Estimates for ideal, clean interfaces

1. P4/nmm ZrS(001) on R-3c Ga2O3(01-12): ML-r2SCAN+rVV10 (remark: this method failed a lab check: work of separation) interfacial work of separation 1.5 J m-2